Surrogate-model predictions

* aluminum arsenide (AlAs), Be at the Al position paired with Sc at the Al position (BeAl–ScAl): estimated DFT-HSE06 binding energy E_b ((Be(Al)–Sc(Al))^- formed from Be(Al)^- + Sc(Al)^0, energy released on pairing) 0.06 eV
* α-tin monoxide [P4/nmm], Ge at the Sn position paired with Mg at the Sn position (GeSn–MgSn): estimated DFT-HSE06 binding energy E_b ((Ge(Sn)–Mg(Sn))^0 formed from Ge(Sn)^0 + Mg(Sn)^0, energy released on pairing) 0.08 eV
* bixbyite In2O3 [Ia-3], Al on In's site next to Ba on In's site: ML-estimated DFT-HSE06 (remark: shallow levels aren't counted) (+/0) donor level above the valence band 0.62 eV
* monoclinic IGZO (InGaZnO4) [P2/m], F at the O position paired with the vanadium interstitial, ordered alloy phase: surrogate DFT-HSE06 binding energy E_b ((F(O)–vanadium(i))^+ formed from F(O)^+ + vanadium(i)^0, energy released on pairing) 0.21 eV
* monoclinic HZO (HfZrO4) [Pc], Sc at the Hf position paired with the N interstitial (Sc(Hf)–N(i)), ordered alloy phase: ML-predicted DFT-HSE06 binding energy E_b (neutral defects, energy released on pairing) 2.26 eV
* GeO2 [P3121], Ga migration by the interstitial mechanism, α-quartz, charge -1: ML-DFT-HSE06 migration barrier 1.27 eV
* cubic titanium carbide (TiC) [Fm-3m], Cr–vacancy pair moving on the C sublattice, rock-salt: estimated DFT-r2SCAN migration barrier 4.57 eV
* theta-alumina [C2/m], B at the Al position paired with Cu at the Al position (BAl–CuAl): estimated DFT-HSE06 binding energy E_b ((B(Al)–Cu(Al))^0 formed from B(Al)^0 + Cu(Al)^0, energy released on pairing) 0.42 eV
* ZnS [F-43m], N migration by the vacancy mechanism, zinc-blende, on S's site, paired with a vacancy of S, charge +1: surrogate DFT-r2SCAN migration barrier 1.92 eV
* cubic boron arsenide (BAs) [F-43m], Hf hopping between interstitial positions, zinc-blende, charge state +4: ML-estimated DFT-HSE06 migration barrier 2.75 eV
* tetragonal titanium dioxide (TiO2) [P4_2/mnm], F–vacancy pair moving on the O sublattice, rutile, charge state +1: ML-estimated DFT-r2SCAN migration barrier 1.86 eV
* diamond cubic Si [Fd-3m], Sc on Si's site next to interstitial vanadium (V, which isn't a vacancy): ML-predicted DFT-HSE06 (remark: shallow levels aren't counted) (+/0) donor level above the valence band 0.77 eV
* 2H-molybdenum disulfide, N at the S position paired with the Li interstitial (N(S)–Li(i)): estimated DFT-HSE06 binding energy E_b ((N(S)–Li(i))^0 formed from N(S)^- + Li(i)^+, energy released on pairing) 0.88 eV
* zinc oxide (ZnO), F at the O position paired with Ge at the Zn position (FO–GeZn): ML-DFT-HSE06 binding energy E_b (n-type limit, E_F = E_c, energy released on pairing) 0.48 eV
* 4H-silicon carbide, Mg at the Si position paired with the N interstitial (Mg(Si)–N(i)): ML-predicted DFT-HSE06 (remark: shallow levels aren't counted) (+/0) donor level above the valence band 0.57 eV
* zircon-type hafnium silicate, Hf antisite on the O site paired with Zr at the Hf position (HfO–ZrHf): estimated DFT-HSE06 binding energy E_b (p-type limit, E_F = E_v, energy released on pairing) 0.25 eV
* 2H-WS2 [P63/mmc], Mg on W's site next to P on W's site: ML-DFT-HSE06 binding energy E_b (n-type limit, E_F = E_c, energy released on pairing) -0.93 eV
* gallium nitride (GaN), Cu at the Ga position paired with Zn at the Ga position (CuGa–ZnGa): ML-DFT-HSE06 binding energy E_b ((Cu(Ga)–Zn(Ga))^2- formed from Cu(Ga)^- + Zn(Ga)^-, energy released on pairing) -0.26 eV
* cubic boron nitride, Cl at the N position paired with Mn at the B position (ClN–MnB): estimated DFT-HSE06 binding energy E_b ((Cl(N)–Mn(B))^2+ formed from Cl(N)^2+ + Mn(B)^0, energy released on pairing) 0.71 eV
* CuAu-type As2GaIn, Zr at the In position paired with a vacant In site (ZrIn–VIn), ordered alloy phase: ML-predicted DFT-HSE06 binding energy E_b (neutral defects, energy released on pairing) 0.98 eV
* monoclinic ZrO2 [P21/c], La on Zr's site next to S on O's site: ML-DFT-HSE06 (remark: shallow levels aren't counted) (7+/5+) transition level above the valence band 0.32 eV
* baddeleyite-type hafnium oxide, Ca at the Hf position paired with Ca at the Hf position (CaHf–CaHf): estimated DFT-HSE06 binding energy E_b ((Ca(Hf)–Ca(Hf))^- formed from Ca(Hf)^- + Ca(Hf)^0, energy released on pairing) 1.07 eV
* aluminum nitride (AlN), Br at the N position paired with Sc at the Al position (BrN–ScAl): ML-estimated DFT-HSE06 binding energy E_b ((Br(N)–Sc(Al))^+ formed from Br(N)^+ + Sc(Al)^0, energy released on pairing) 0.47 eV
* zinc-blende GaP [F-43m], Ti on Ga's site next to interstitial Cl: ML-estimated DFT-HSE06 (remark: shallow levels aren't counted) (-/2-) double acceptor level above the valence band 2.18 eV
* hexagonal lanthanum oxide [P-3m1], C at the O position paired with Hf at the La position (CO–HfLa): ML-estimated DFT-HSE06 binding energy E_b ((C(O)–Hf(La))^- formed from C(O)^2- + Hf(La)^+, energy released on pairing) 0.97 eV
* quartz (silica) [P3_221], Ba at the Si position paired with Ga at the Si position (BaSi–GaSi): estimated DFT-HSE06 (remark: shallow levels aren't counted) (2-/3-) triple acceptor level above the valence band 4.77 eV
* ceria (CeO2), Li at the Ce position paired with the F interstitial (Li(Ce)–F(i)): surrogate DFT-HSE06 (remark: shallow levels aren't counted) (-/2-) double acceptor level above the valence band 1.22 eV
* monoclinic gallium oxide, gallium divacancy (VGa–VGa): estimated DFT-HSE06 binding energy E_b ((Va(Ga)–Va(Ga))^6- formed from Va(Ga)^3- + Va(Ga)^3-, energy released on pairing) -1.83 eV
* rutile SnO2 [P4_2/mnm, #136], La substitutional on Sn paired with a Re substitutional on Sn: ML-predicted DFT-HSE06 binding energy E_b (neutral defects, energy released on pairing) 2.91 eV
* tetragonal strontium titanate, Br at the O position paired with Fe at the Sr position (BrO–FeSr): surrogate DFT-HSE06 binding energy E_b ((Br(O)–Fe(Sr))^2+ formed from Br(O)^+ + Fe(Sr)^+, energy released on pairing) 0.37 eV
* zinc selenide (ZnSe), P at the Zn position paired with a vacant Se site (PZn–VSe): surrogate DFT-HSE06 binding energy E_b (E_F = E_v + E_g/2, energy released on pairing) 0.56 eV
* rhombohedral LaAlO3 [R-3c], Be on La's site next to Mo on La's site: ML-predicted DFT-HSE06 binding energy E_b ((Be(La)–Mo(La))^4- formed from Be(La)^2- + Mo(La)^2-, energy released on pairing) 0.35 eV